Surrogate-model predictions for real and hypothetical materials (not calculations):

When In0.0625Ga0.9375As/Si0.46875Ge0.53125 on Al0.375Ga0.625P(001) is calculated with ML-HSE06+SOC (remark: this method failed a lab check), the conduction band offset ΔE_c (positive if lower in In0.0625Ga0.9375As) is -0.23 eV.